Estimated by a model fitted to DFT

crystal, functional, remark, W_sep [J m⁻²]
Pnma TiSi(210) on P63/mmc TiSe(10-10), surrogate r²SCAN+rVV10, -, 1.37
TmAu(110) (Pm-3m) on BaCeO3(001) (Pnma), surrogate r²SCAN+rVV10, this method failed a lab check: work of separation, 2.12
Nb3Ge(100) (Pm-3n) on YbHg(100) (Pm-3m), surrogate r²SCAN+rVV10, -, 2.79
MoN(10-10) (P63mc) on Ti3AlC(100) (Pm-3m), surrogate r²SCAN+rVV10, -, 4.42
TiC(100) (Fm-3m) on Cu3NbS4(110) (P-43m), surrogate r²SCAN+rVV10, this method failed a lab check: work of separation, 0.9
NbAu2(11-20) (P6/mmm) on HfGe2(010) (Cmcm), surrogate r²SCAN+rVV10, -, 3.25
WC(11-20) (P-6m2) on YNi2(111) (Fd-3m), surrogate r²SCAN+rVV10, -, 3.99
CoPt(001) (P4/mmm) on YGe3(010) (Cmcm), surrogate r²SCAN+rVV10, -, 4.01
CoSn2(100) (I4/mcm) on SrF2(111) (Fm-3m), surrogate r²SCAN+rVV10, this method failed a lab check: work of separation, 0.26
Au(100) (Fm-3m) on PaIr3(100) (Pm-3m), surrogate r²SCAN+rVV10, -, 3.59
P63/mmc Ru(10-10) on P-3m1 MgAl2C2(10-11), surrogate r²SCAN+rVV10, this method failed a lab check: work of separation, 2.69
Ti-terminated Ti2SnC(0001) with a Ti(0001) overlayer, surrogate r²SCAN+rVV10, "this method has passed no lab check, and failed one on pairs that react", 4.39
Co(110) (Fm-3m) on Ta2Se(001) (P4/nmm), surrogate r²SCAN+rVV10, -, 1.29
R-3m LiRhO2(0001) on I4/mmm RbAgO(110), surrogate r²SCAN+rVV10, -, 1.09
YN(100) (Fm-3m) on MgAl2C2(0001) (P-3m1), surrogate r²SCAN+rVV10, -, 1.1
NbIr(110) (P4/mmm) on NdGa2(10-12) (P6/mmm), surrogate r²SCAN+rVV10, -, 3.34
Pnma SnS(100) on P4/nmm LaCuOSe(100), surrogate r²SCAN+rVV10, -, 0.66
I4/mmm NbGa3(101) on I41/amd ZrSiO4(110), surrogate r²SCAN+rVV10, this method failed a lab check: work of separation, 1.05
YP(100) (Fm-3m) on SiSe2(010) (Ibam), surrogate r²SCAN+rVV10, this method failed a lab check: work of separation, 0.4
PdHg(110) (P4/mmm) on BAs(110) (F-43m), surrogate r²SCAN+rVV10, this method failed a lab check: work of separation, 1.48
I4/mcm Mo5Ge3(100) on Im-3m Fe(100), surrogate r²SCAN+rVV10, -, 3.42
P6/mmm MgB2(0001) on P21/m ZrTe3(001), surrogate r²SCAN+rVV10, -, 0.81
Li3PO4(110) with a TiAl(101) overlayer, surrogate r²SCAN+rVV10, this method failed a lab check: a work of adhesion's change between two substrates, 0.74
P4/mmm MnAl(001) on P-3m1 TiTe2(0001), surrogate r²SCAN+rVV10, -, 1.42